Estimates from a network trained on simulations for real and hypothetical materials (not calculations)

monoclinic Pr2Ag3ScTe6 (No. 12) by ML-r2SCAN with spin–orbit coupling (remark: 4f levels left out) -> r2SCAN-calculated gap including spin-orbit effects 0.72 eV
La2Pd5In (Cmcm) by ML-DFT-r2SCAN -> opaque-surface solar absorptance α_sol 44.9 %
tetragonal Ba2SF2 (No. 139), at 300 K by ML-r2SCAN+rVV10 -> anharmonic phonon linewidth as a percentage of phonon frequency (weighted by heat capacity) 2.84
monoclinic CuCr5Se8 (No. 12) by ML-DFT-r2SCAN -> σ_abs/V for a small spherical nanoparticle in water at λ = 700–1350 nm 5.05 μm²/μm³
orthorhombic Y6Co2Ag (No. 71) by ML-DFT-r2SCAN -> ε″(633 nm) 20.4
rhombohedral Hf30Ti6As9P16 (No. 166) by ML-DFT-r2SCAN -> ρλ along the worst axis 43.7 ×10⁻¹⁶ Ω m²
hexagonal AgNi2Al (No. 194) by ML-DFT-r2SCAN -> crystal binding energy relative to isolated atoms 4.09 eV per atom
orthorhombic Na2PdCl4 (sodium tetrachloropalladate) (No. 55) by ML-r2SCAN+U -> average phonon frequency ⟨ω⟩ 159 cm-1
triclinic LaPrAgSb3S8 (No. 2) by ML-DFT-r2SCAN -> vibrational Helmholtz free energy at 200 K 2.1 meV/atom
Ti5Bi (Cmmm) by ML-DFT-r2SCAN -> max. phononic bandgap width 4 cm-1
triclinic Li5W(AsO4)6 (No. 1) by ML-r2SCAN+U shifted to the HSE06 gap -> absorption coefficient at 589 nm from direct transitions 0.0 per μm
RuAl(110) in contact with SrF2(111) (fluorite structure) by ML-r2SCAN+rVV10 (remark: this method failed a lab check) -> interfacial work of adhesion (bounded above by 2γ of the metal) 0.52 J m⁻²
triclinic Fe2Zn3Sb4 (No. 2) by ML-r2SCAN+rVV10 -> density of states at the Fermi energy 0.338 per eV per atom
Ag3TaTe3Se (Cmc21), Se on Te's site, in the growth that favours it most by ML-r2SCAN+rVV10 with HSE06 band edges (remark: further charges may be stable) -> energy of formation for net charge +1 with the electron chemical potential at the VBM 0.83 eV
tetragonal Ta4ZnCa (No. 124) by ML-DFT-r2SCAN -> formation enthalpy with spin-orbit coupling 0.13 eV per atom
rhombohedral SrAu4AgGa2 (No. 166) by ML-DFT-r2SCAN -> cohesive energy per atom with spin-orbit coupling (SOC) 3.44 eV per atom
tetragonal Ni3In2 (No. 115) by ML-DFT-r2SCAN (remark: probably metallic, and in good metals electrons carry most of the heat) -> minimum lattice thermal conductivity 0.84 W/m·K
Na5InF8 (I-4) by ML-DFT-r2SCAN -> cell volume per atom 12.5 Å³ per atom
rhombohedral FeC7N4O12F12 (No. 166) by ML-r2SCAN+rVV10 shifted to the HSE06 gap -> optical birefringence at 589 nm 0.26
rhombohedral IrAu (No. 166) by ML-DFT-r2SCAN -> σ_abs/V for a small spherical nanoparticle in water at λ = 400–700 nm 11.8 μm²/μm³
rhombohedral BaNb2O3(VO4)2 (0001) (No. 166) by ML-DFT-r2SCAN -> tensile surface stress τ averaged over in-plane directions -0.09 N/m
orthorhombic H5As4 (No. 64) by ML-r2SCAN with spin–orbit coupling -> k-linear spin-splitting coefficient of the valence band 0.0000 eV Å
monoclinic Na2Zn4V4O15 (No. 15) by ML-r2SCAN with spin–orbit coupling -> k-linear spin-splitting coefficient of the valence band 0.0000 eV Å
tetragonal Ca4CdO5 (No. 87) by ML-DFT-r2SCAN -> total IR intensity 6884 km/mol
monoclinic PdCo5Zn4 (No. 12) by ML-DFT-r2SCAN -> interband ε2 at 1.25 eV 28.0
orthorhombic TiSi(210)/tetragonal Ba2OTe(001) by ML-r2SCAN+rVV10 with HSE06 band edges (remark: this method failed a lab check) -> Schottky barrier height for holes 1.59 eV
trigonal La6Mg4In2Ir3Pt3 (No. 162) by ML-DFT-r2SCAN -> D(EF) with spin-orbit interaction 0.551 per eV per atom
trigonal Hf2TaSe6 (No. 162) by ML-DFT-r2SCAN -> width of the photon-energy range with hyperbolic dispersion 0.373 eV
trirutile MgBi2O6 by ML-DFT-r2SCAN -> energy of zero-point lattice vibrations 63.7 meV/atom
monoclinic ZrTa2Nb6Sn18 (No. 12) by ML-DFT-r2SCAN -> Poisson's ratio σ 0.230
TiBSi (Cmcm) by ML-DFT-r2SCAN -> elastic constant C66 164.9 GPa
cubic BaTiGa (No. 224) by ML-DFT-r2SCAN -> interband ε2 at 0.5 eV 27.3